Machine-learning estimates, not calculations

Formula; Space group; Case; Method; Remark; Result
ZrSiO4; I41/amd; La on Zr's site next to a vacancy of Si; ML-predicted HSE06 hybrid DFT; shallow levels aren't counted; transition level above valence band (0/-1) 1.1 eV
monoclinic hafnium(IV) oxide; No. 14; complex formed by a Hf-site vacancy and a Cr interstitial; estimated HSE06 hybrid DFT; shallow levels aren't counted; transition level above valence band (+1/0) 1.78 eV
wurtzite zinc monoxide; No. 186; complex formed by a Be atom occupying a Zn lattice site and a Sn atom occupying a Zn lattice site; ML-estimated HSE06 hybrid DFT; shallow levels aren't counted; transition level above valence band (+1/0) 2.51 eV
molybdenite (moly disulfide); No. 194; complex formed by a Ge atom occupying a Mo lattice site and a Si atom occupying a Mo lattice site; surrogate HSE06 hybrid DFT; shallow levels aren't counted; transition level above valence band (-2/-3) 1.31 eV
alpha-quartz GeO2; P3121; N on O's site next to Zr on Ge's site; ML-estimated HSE06 hybrid DFT; shallow levels aren't counted; transition level above valence band (0/-1) 3.36 eV
CaF2; Fm-3m; B on Ca's site next to Na on Ca's site; ML-HSE06 hybrid DFT; shallow levels aren't counted; transition level above valence band (+2/+1) 0.63 eV
monoclinic zirconium(IV) oxide; No. 14; complex formed by an In atom occupying a Zr lattice site and a Si atom occupying a Zr lattice site; ML-predicted HSE06 hybrid DFT; shallow levels aren't counted; transition level above valence band (-2/-3) 5.05 eV
bixbyite diindium trioxide; -; complex formed by a Mo atom occupying an In lattice site and a Si atom occupying an O lattice site; ML-predicted HSE06 hybrid DFT; shallow levels aren't counted; transition level above valence band (+3/+2) 1.35 eV
3C-carborundum; No. 216; complex formed by a Mg atom occupying a Si lattice site and a Cu interstitial; ML-HSE06 hybrid DFT; shallow levels aren't counted; transition level above valence band (+1/0) 0.19 eV
hexagonal lanthanum sesquioxide; -; complex formed by a Si atom occupying an O lattice site and a W atom occupying a La lattice site; estimated HSE06 hybrid DFT; shallow levels aren't counted; transition level above valence band (-3/-4) 5.13 eV
carbon (C); No. 227; complex formed by a substitutional O impurity and a substitutional Ti impurity; ML-estimated HSE06 hybrid DFT; shallow levels aren't counted; transition level above valence band (+2/+1) 0.2 eV
beta-trisilicon tetranitride; -; complex formed by a C atom occupying a Si lattice site and a Sr atom occupying a Si lattice site; surrogate HSE06 hybrid DFT; shallow levels aren't counted; transition level above valence band (+2/+1) 0.13 eV